Properties predicted by machine learning for known or invented materials (not simulated directly):

We ran ML-DFT (r2SCAN) on BaLa5Mg4CuPt4 (space group P4/mmm) and found that its reflectance (dip in reflectance) is 38.3 %.
When AuZn2PdMg4 (space group #2) is calculated with ML-DFT (r2SCAN), the reflectance (dip in reflectance) is 70.8 %.
We ran ML-DFT (r2SCAN) on Pt8SnCu2Ta (space group #2) and found that its reflectance (dip in reflectance) is 56.5 %.
We ran ML-DFT (r2SCAN) on HfMgAuAl (space group P-3m1) and found that its reflectance (dip in reflectance) is 46.3 %.
When Al4Cu2LaGe (space group #25) is calculated with ML-DFT (r2SCAN), the reflectance (dip in reflectance) is 55.6 %.
When CdY (space group #221) is calculated with ML-DFT (r2SCAN), the reflectance (dip in reflectance) is 43.8 %.
We ran ML-r2SCAN+rVV10 on Bi4InBa (space group #216) and found that its reflectance (dip in reflectance) is 58.8 %.
When CaPdSn (space group Pnma) is calculated with ML-DFT (r2SCAN), the reflectance (dip in reflectance) is 39.6 %.
We ran ML-DFT (r2SCAN) on ordered Ge3Zn0.25Mg0.75 (space group #47) and found that its reflectance (dip in reflectance) is 51.2 %.
We ran ML-DFT (r2SCAN) on SnTa (space group #229) and found that its reflectance (dip in reflectance) is 44.5 %.
When HfPdCoSb (space group F-43m) is calculated with ML-DFT (r2SCAN), the reflectance (dip in reflectance) is 42.6 %.
We ran ML-DFT (r2SCAN) on Ni14V7Al15CaBa3 (space group #160) and found that its reflectance (dip in reflectance) is 50.0 %.
We ran ML-DFT (r2SCAN) on SrAl2FeCuSi2Pt (space group #119) and found that its reflectance (dip in reflectance) is 44.2 %.
When PtSc2La2As3 (space group #38) is calculated with ML-DFT (r2SCAN), the reflectance (dip in reflectance) is 37.6 %.
When La2MgAl3 (space group Fmmm) is calculated with ML-DFT (r2SCAN), the reflectance (dip in reflectance) is 52.1 %.
When MgO2Al (space group P4mm) is calculated with ML-DFT (r2SCAN), the reflectance (dip in reflectance) is 11.0 %.
We ran ML-DFT (r2SCAN) on Au4BaP3 (space group #123) and found that its reflectance (dip in reflectance) is 41.0 %.
We ran ML-DFT (r2SCAN) on Sr2B3GaAl4 (space group #115) and found that its reflectance (dip in reflectance) is 45.1 %.
We ran ML-DFT (r2SCAN) on Zn6BH2Pd3 (space group #225) and found that its reflectance (dip in reflectance) is 48.4 %.
We ran ML-r2SCAN+rVV10 on AlBa (space group #194) and found that its reflectance (dip in reflectance) is 36.3 %.
We ran ML-DFT (r2SCAN) on Pt5Ag6In4 (space group #11) and found that its reflectance (dip in reflectance) is 47.7 %.
We ran ML-DFT (r2SCAN) on Pt2AuP2 (space group #164) and found that its reflectance (dip in reflectance) is 45.3 %.
We ran ML-DFT (r2SCAN) on Pd6VTe2 (space group #64) and found that its reflectance (dip in reflectance) is 50.3 %.
When Na3Cu4S4 (space group Pbam) is calculated with ML-DFT (r2SCAN), the reflectance (dip in reflectance) is 12.7 %.
We ran ML-r2SCAN+rVV10 on Ba3MgInCuNi3 (space group F-43m) and found that its reflectance (dip in reflectance) is 47.0 %.
We ran ML-DFT (r2SCAN) on RhAl2Si (space group P-3m1) and found that its reflectance (dip in reflectance) is 40.7 %.
When TaCrF6 (space group #225) is calculated with ML-DFT (r2SCAN), the reflectance (dip in reflectance) is 1.0 %.
We ran ML-DFT (r2SCAN) on Ag2AuTi6 (space group #189) and found that its reflectance (dip in reflectance) is 49.3 %.
We ran ML-DFT (r2SCAN) on Co7TiY21Se7 (space group #44) and found that its reflectance (dip in reflectance) is 40.2 %.
When SrNiGeSn2 (space group #129) is calculated with ML-DFT (r2SCAN), the reflectance (dip in reflectance) is 49.5 %.
When Ir6ScSr5 (space group #65) is calculated with ML-DFT (r2SCAN), the reflectance (dip in reflectance) is 37.3 %.
We ran ML-DFT (r2SCAN) on Zn3Au4AgSr2 (space group #115) and found that its reflectance (dip in reflectance) is 69.2 %.